According to ML-r2SCAN+rVV10, BaY2Te4 (Pnma) has a vibrational free energy (1000 K) of -516 meV/atom.

At the ML-r2SCAN level, Sr<sub>2</sub>SbSe<sub>2</sub>(AsSe<sub>4</sub>) (Cmc2<sub>1</sub>, no. 36) shows a vibrational free energy (1000 K) of -497 meV/atom.

At the ML-r2SCAN+U+rVV10 level, Te<sub>3</sub>Ta<sub>2</sub>Br<sub>9</sub> (Cmc2<sub>1</sub>, no. 36) shows a vibrational free energy (1000 K) of -506 meV/atom.

According to ML-r2SCAN, In<sub>5</sub>Br<sub>6</sub>F<sub>9</sub> (I2<sub>1</sub>2<sub>1</sub>2<sub>1</sub>, no. 24) has a vibrational free energy (1000 K) of -390 meV/atom.

According to ML-r2SCAN+rVV10, B<sub>3</sub>H<sub>6</sub>LiO<sub>7</sub>As (P-1, no. 2) has a vibrational free energy (1000 K) of -7 meV/atom.

According to ML-r2SCAN, ScIr5 (P6/mmm) has a vibrational free energy (1000 K) of -452 meV/atom.

According to ML-r2SCAN, Ba<sub>3</sub>Y<sub>2</sub>Ge<sub>3</sub>O<sub>12</sub> (Ia-3d, no. 230) has a vibrational free energy (1000 K) of -247 meV/atom.

At the ML-r2SCAN level, Gd<sub>6</sub>Ti<sub>3</sub>Pt<sub>2</sub>Pb<sub>4</sub>O<sub>23</sub> (Pnma, no. 62) shows a vibrational free energy (1000 K) of -274 meV/atom.

According to ML-r2SCAN+rVV10, In<sub>2</sub>Se<sub>2</sub>Te (R-3c, no. 167) has a vibrational free energy (1000 K) of -503 meV/atom.

At the ML-r2SCAN+rVV10 level, Ba<sub>5</sub>CaSe<sub>6</sub> (C2/m, no. 12) shows a vibrational free energy (1000 K) of -507 meV/atom.

At the ML-r2SCAN+rVV10 level, AuInTe2 (I-42m) shows a vibrational free energy (1000 K) of -561 meV/atom.

At the ML-r2SCAN+rVV10 level, In3GaSb4 (P-43m) shows a vibrational free energy (1000 K) of -489 meV/atom.